Estimated by a model fitted to DFT

| Formula | Space group | Case | Functional | Remark | Result |
|---|---|---|---|---|---|
| diamond cubic Si | - | copper–cobalt defect pair (Cu_Si–Co_i) | surrogate HSE | shallow levels aren't counted | (0/-) acceptor level above the valence band 0.75 eV |
| alpha-quartz GeO2 | P3121 | Sc on Ge's site next to Sc on Ge's site | ML-predicted HSE | shallow levels aren't counted | (+/0) donor level above the valence band 1.46 eV |
| wurtzite BeO | - | zirconium–vacancy defect pair (Zr_Be–V_Be) | ML-estimated HSE | shallow levels aren't counted | (2+/+) double donor level above the valence band 0.78 eV |
| HfZrO4 | Pc | La on Hf's site next to interstitial O, an ordered alloy | surrogate HSE | shallow levels aren't counted | (+/-) transition level above the valence band 1.19 eV |
| monoclinic HfO2 | P21/c, No. 14 | copper–sulfur defect pair (Cu_Hf–S_O) | ML-estimated HSE | shallow levels aren't counted | (+/-) transition level above the valence band 2.5 eV |
| hexagonal BN | - | carbon–iron defect pair (C_N–Fe_B) | ML-HSE | shallow levels aren't counted | (0/-) acceptor level above the valence band 2.95 eV |
| alpha-CaF2 | - | vacancy–nickel defect pair (V_Ca–Ni_i) | estimated HSE | shallow levels aren't counted | (2+/+) double donor level above the valence band 1.22 eV |
| monoclinic ZrO2 | - | sodium–tungsten defect pair (Na_Zr–W_Zr) | surrogate HSE | shallow levels aren't counted | (2-/3-) triple acceptor level above the valence band 4.22 eV |
| wurtzite AlN | P63mc, No. 186 | manganese–zinc defect pair (Mn_Al–Zn_Al) | surrogate HSE | shallow levels aren't counted | (-/2-) double acceptor level above the valence band 3.01 eV |
| cuprite Cu2O | - | magnesium–rhenium defect pair (Mg_Cu–Re_Cu) | ML-HSE | shallow levels aren't counted | (3+/2+) triple donor level above the valence band 0.22 eV |
| alpha-quartz SiO2 | P3221, No. 154 | hafnium–silicon defect pair (Hf_Si–Si_O) | ML-predicted HSE | shallow levels aren't counted | (2+/+) double donor level above the valence band 2.9 eV |
| zinc-blende GaAs | - | sulfur–iron defect pair (S_As–Fe_i) | ML-HSE | shallow levels aren't counted | (2+/+) double donor level above the valence band 0.32 eV |